Calculated results with some random noise added

baddeleyite-type HfO2, single C atom replacing O paired with an interstitial Li atom at nearest-neighbour distance
functional: approximate HSE06
remark: C_O–Li_i(+5) may not be converged
energy of the +5/+1 transition below the conduction band bottom: 2.92 eV

α-Al2O3 in R-3c, Ca_Al-H_i complex
functional: approximate HSE06
energy of the +1/0 transition below the conduction band bottom: 7.84 eV